Estimated by a model fitted to DFT

Q: What does estimated HSE06 give for an interstitial Be atom next to a single Li interstitial in wurtzite GaN in P63mc?
A: The binding energy at E_F = the conduction band's bottom is -0.13 eV.

Task: estimate the ML-predicted HSE06 result for a complex of the Cl_i defect and F substituting for C at nearest-neighbour separation in 4H-SiC in P63mc (remark: shallow levels aren't counted).
Answer: thermodynamic charge transition level (+2/+1) from the valence band 1.89 eV

Q: What does ML-HSE06 give for the Sn_Sr-Li_i complex in tetragonal SrTiO3 in I4/mcm?
A: The binding energy (positive if they attract) (Sn_Sr(0) + Li_i(+1) → Sn_Sr–Li_i(+1)) is 0.16 eV.

Task: estimate the estimated HSE06 result for the nearest-neighbour pair of the V_O defect and P substituting for O in polar orthorhombic HfO2 (remark: shallow levels aren't counted).
Answer: transition level above valence band (+1/-1) 4.37 eV

Task: estimate the ML-predicted r2SCAN result for migration of interstitial zirconium in Cu2O in Pn-3m (cuprite, charge +4).
Answer: migration barrier 1.08 eV

Q: What does ML-HSE06 give for a complex of a K_i interstitial and a manganese interstitial in wurtzite AlN?
A: The complex binding energy with E_F at the conduction band's bottom is 1.05 eV.

Task: estimate the estimated HSE06 result for fluorine replacing an oxygen atom next to a gallium interstitial in β-Ga2O3.
Answer: binding energy (positive if they attract) (F_O(+1) + Ga_i(+1) → F_O–Ga_i(+2)) -0.11 eV

Task: estimate the estimated HSE06 result for Ag on Zr's site next to Ga on O's site in monoclinic ZrO2 (remark: shallow levels aren't counted).
Answer: energy of the +3/+2 transition below the conduction band bottom 3.98 eV

Q: What does ML-HSE06 give for the nearest-neighbour configuration of Se on the Si sublattice and the Ti_Si substitutional defect in silicon?
A: The binding energy (Fermi level at the conduction band's bottom) is 0.78 eV.

Q: What does ML-HSE06 give for a Sc_In substitution next to Y at an In site in bixbyite In2O3 (remark: shallow levels aren't counted)?
A: The thermodynamic charge transition level (+1/0) from the valence band is 0.39 eV.

Q: What does ML-estimated HSE06 give for a Lu atom occupying an Al site next to Ta on the Al site in α-Al2O3 (remark: shallow levels aren't counted)?
A: The distance of the +2/+1 level below the conduction band is 3.52 eV.

Task: estimate the ML-predicted HSE06 result for an extra Li atom between lattice sites as a nearest neighbour of a single O vacancy in alpha-quartz SiO2.
Answer: binding energy (positive if they attract) (Fermi level at the conduction band's bottom) 0.85 eV

Task: estimate the ML-predicted HSE06 result for a single Ta atom replacing Hf as a nearest neighbour of Ga substituting for Hf in zircon-type HfSiO4 (remark: shallow levels aren't counted).
Answer: -3/-4 transition level relative to the CBM (downward) 0.46 eV

Task: estimate the ML-predicted HSE06 result for lithium in place of one gallium atom next to substitutional silicon on the arsenic sublattice in zinc-blende GaAs in F-43m.
Answer: binding energy with the Fermi level at the valence band's top 0.67 eV

Task: estimate the ML-predicted HSE06 result for the Al_B-H_i complex in c-BAs.
Answer: binding energy (positive if they attract) (between neutral defects) 0.12 eV

Task: estimate the ML-predicted HSE06 result for a Si atom occupying a S site next to a Na atom at an interstitial site in 2H-MoS2 in P63/mmc (remark: shallow levels aren't counted).
Answer: energy of the +1/0 transition above the valence band top 0.37 eV